Within an ML model of the study of a defect (r2SCAN, against HSE06's band edges), a copper vacancy (V$_{Cu}$) in triclinic Ag3 Cu3 N2 S8 in P1 (remark: further charges may be stable) is found to have a defect formation energy E$_f$ (E$_F$ at midgap, most favorable chemical potentials) of -0.05 eV.
Within ML-r2SCAN with HSE06 band edges, interstitial aluminum (Al$_{i}$) in monoclinic Al1 La2 P3 in C2/c (at the defect's most favorable μ limit) (remark: further charges may be stable) is found to have a defect formation energy with E$_F$ halfway between the VBM and CBM of 1.04 eV.
Na on Li's site in Li2UTiSi2O10 in P-1 (in the growth that favours it most) was studied in ML-r2SCAN with HSE06 band edges (remark: further charges may be stable), where its defect formation energy with E$_F$ halfway between the VBM and CBM equals 0.25 eV.
Se on S's site in Mg2ZnS3 in Cc (in the growth that favours it most) was studied in ML-r2SCAN with HSE06 band edges (remark: further charges may be stable), where its defect formation energy with E$_F$ halfway between the VBM and CBM equals 0.20 eV.
An astatine-for-oxygen substitution (At$_{O}$) in orthorhombic Ba1 Ni1 O2 in Cmcm (at the defect's most favorable μ limit) was studied in ML-r2SCAN with HSE06 band edges (remark: further charges may be stable), where its defect formation energy with E$_F$ halfway between the VBM and CBM equals 3.56 eV.
Within ML-r2SCAN with HSE06 band edges, Ga on Se's site in MgSe2 in Pa-3 (in the growth that favours it most) (remark: further charges may be stable) is found to have a defect formation energy with E$_F$ halfway between the VBM and CBM of 2.93 eV.
Within ML-r2SCAN with HSE06 band edges, interstitial boron (B$_{i}$) in orthorhombic B1 F3 in Cmcm (at the defect's most favorable μ limit) (remark: further charges may be stable) is found to have a defect formation energy with E$_F$ halfway between the VBM and CBM of 2.96 eV.
Interstitial H in InSe in P63/mmc was studied in an ML model of the study of a defect (r2SCAN+rVV10, against HSE06's band edges) (remark: further charges may be stable), where its defect formation energy E$_f$ (E$_F$ at midgap, most favorable chemical potentials) equals 1.68 eV.
A boron-for-silicon substitution (B$_{Si}$) in cubic C1 Si1 in F$\bar{4}$3m (at the defect's most favorable μ limit) was studied in ML-r2SCAN with HSE06 band edges (remark: further charges may be stable), where its defect formation energy with E$_F$ halfway between the VBM and CBM equals 1.91 eV.
Within ML-r2SCAN with HSE06 band edges, a potassium-for-barium substitution (K$_{Ba}$) in trigonal As4 Ba1 Mg5 in P$\bar{3}$m1 (at the defect's most favorable μ limit) (remark: further charges may be stable) is found to have a defect formation energy with E$_F$ halfway between the VBM and CBM of -0.31 eV.
Sb on Te's site in SrTeO3 in C2 (in the growth that favours it most) was studied in ML-r2SCAN with HSE06 band edges (remark: further charges may be stable), where its defect formation energy with E$_F$ halfway between the VBM and CBM equals 1.00 eV.
Within an ML model of the study of a defect (r2SCAN, against HSE06's band edges, with one trapped carrier's self-interaction removed), a calcium-for-selenium substitution (Ca$_{Se}$) in tetragonal Be4 Se1 Te3 in P$\bar{4}$m2 (remark: further charges may be stable) is found to have a defect formation energy E$_f$ (E$_F$ at midgap, most favorable chemical potentials) of 3.96 eV.
A germanium-for-sulfur substitution (Ge$_{S}$) in tetragonal K2 Pd1 S12 Si5 in P4/mbm was studied in an ML model of the study of a defect (r2SCAN, against HSE06's band edges) (remark: further charges may be stable), where its defect formation energy E$_f$ (E$_F$ at midgap, most favorable chemical potentials) equals 2.41 eV.
Within ML-r2SCAN with HSE06 band edges, interstitial Ba in Ba2SnGeO6 in Fm-3m (in the growth that favours it most) (remark: further charges may be stable) is found to have a defect formation energy with E$_F$ halfway between the VBM and CBM of 6.92 eV.
Within ML-r2SCAN+rVV10 with HSE06 band edges, a substitutional Mn impurity at the Y site in Y₂Se₃ in Fddd, no. 70 (in the growth environment that most promotes this defect) (remark: further charges may be stable) is found to have a defect formation energy with E$_F$ halfway between the VBM and CBM of 0.61 eV.
Within an ML model of the study of a defect (r2SCAN+rVV10, against HSE06's band edges), a nitrogen-for-selenium substitution (N$_{Se}$) in cubic Ge1 Sc2 Se4 in Fd$\bar{3}$m (remark: further charges may be stable) is found to have a defect formation energy E$_f$ (E$_F$ at midgap, most favorable chemical potentials) of 1.12 eV.
Within ML-r2SCAN+rVV10 with HSE06 band edges, a fluorine vacancy (V$_{F}$) in triclinic Cl3 F14 Fr3 Hg1 Rb2 in P$\bar{1}$ (at the defect's most favorable μ limit) (remark: further charges may be stable) is found to have a defect formation energy with E$_F$ halfway between the VBM and CBM of 0.73 eV.
A chromium-on-indium antisite (Cr$_{In}$) in monoclinic Cr1 Ga2 In1 Se6 in C2/c (at the defect's most favorable μ limit) was studied in ML-r2SCAN with HSE06 band edges (remark: further charges may be stable), where its defect formation energy with E$_F$ halfway between the VBM and CBM equals 0.10 eV.
Within ML-r2SCAN+rVV10 with HSE06 band edges, interstitial Se in MgSe in F-43m (in the growth that favours it most) (remark: further charges may be stable) is found to have a defect formation energy with E$_F$ halfway between the VBM and CBM of 1.55 eV.
Within ML-r2SCAN with HSE06 band edges, a neodymium-for-magnesium substitution (Nd$_{Mg}$) in hexagonal C1 Mg1 N2 in P6$_3$/mmc (at the defect's most favorable μ limit) (remark: further charges may be stable) is found to have a defect formation energy with E$_F$ halfway between the VBM and CBM of 1.90 eV.
Within ML-r2SCAN with HSE06 band edges, a nitrogen-for-selenium substitution (N$_{Se}$) in chalcopyrite LiGaSe$_2$ (at the defect's most favorable μ limit) (remark: further charges may be stable) is found to have a defect formation energy with E$_F$ halfway between the VBM and CBM of 1.85 eV.
Within ML-r2SCAN+rVV10 with HSE06 band edges, Ag vacancy in Ag2CdSiSe4 in I-42m (in the growth that favours it most) (remark: further charges may be stable) is found to have a defect formation energy with E$_F$ halfway between the VBM and CBM of 0.04 eV.
Within ML-r2SCAN with HSE06 band edges, a hydrogen-on-carbon antisite (H$_{C}$) in monoclinic NH$_4$HCO$_2$ in Pc (at the defect's most favorable μ limit) (remark: further charges may be stable) is found to have a defect formation energy with E$_F$ halfway between the VBM and CBM of 1.14 eV.
Ga on Si's site in Be2Al5Si2As9 in C222 was studied in an ML model of the study of a defect (r2SCAN, against HSE06's band edges) (remark: further charges may be stable), where its defect formation energy E$_f$ (E$_F$ at midgap, most favorable chemical potentials) equals -0.22 eV.